Crystal & Symmetry & Theory & Result \\
\hline
monoclinic CuV3O8 & Cm & ML-hybrid DFT (HSE06) & electronic contribution to the polarizability 24.4 Å³ per formula unit \\
In6TeO12 & R-3 & ML-DFT (r2SCAN) & lattice vibrational free energy at 100 K 62.3 meV atom⁻¹ \\